Machine-learning estimates, not calculations

With ML-predicted r²SCAN+rVV10, we obtain for C2/m NbSb2(001) on top of Pnma Ca2SiO4(010) (remark: this method failed a lab check: work of separation) an ideal work of separation of 1.4 J m-2.
Calculations on I4/mcm Ta2B(101) on top of Fm-3m Mg2Ge(110) with ML-predicted r²SCAN+rVV10 (remark: this method failed a lab check: work of separation) yield an ideal work of separation of 2.63 J m-2.
With ML-predicted r²SCAN+rVV10, we obtain for Pm-3m HoRh(110) on top of P212121 Ag2GeO3(001) (remark: this method failed a lab check: work of separation) an ideal work of separation of 3.25 J m-2.
Calculations on Fm-3m KH(100) on top of P-4m2 AlInAs2(100) [zincblende (110)] with ML-predicted r²SCAN+rVV10 yield an ideal work of separation of 0.46 J m-2.
With ML-predicted r²SCAN+rVV10, we obtain for P4/mmm FePd(101) on top of Cmcm ZrSi2(001) an ideal work of separation of 3.12 J m-2.
Calculations on P6/mmm SrPd5(0001) on top of I4/mcm W5Si3(101) with ML-predicted r²SCAN+rVV10 yield an ideal work of separation of 4.13 J m-2.
With ML-predicted r²SCAN+rVV10, we obtain for Ibam SiSe2(010) on F-43m AlAs(110) an ideal work of separation of 0.19 J m-2.
With ML-predicted r²SCAN+rVV10, we obtain for P-3m1 PtSe2(0001) on top of R-3c AlF3(0001) (remark: this method failed a lab check: work of separation) an ideal work of separation of 0.17 J m-2.
Calculations on Pm-3m RuAl(111) on top of Pm-3m SrTl(110) with ML-predicted r²SCAN+rVV10 yield an ideal work of separation of 2.64 J m-2.
With ML-predicted r²SCAN+rVV10, we obtain for I4/mmm TiAl3(112) on top of P63/mmc AuSn(0001) an ideal work of separation of 2.57 J m-2.
Calculations on P42/mnm TaO2(110) on Fd-3m LiGa(111) with ML-predicted r²SCAN+rVV10 yield an ideal work of separation of 1.08 J m-2.
Calculations on Fm-3m HfB12(100) on Fd-3m YNi2(100) with ML-predicted r²SCAN+rVV10 yield an ideal work of separation of 5.24 J m-2.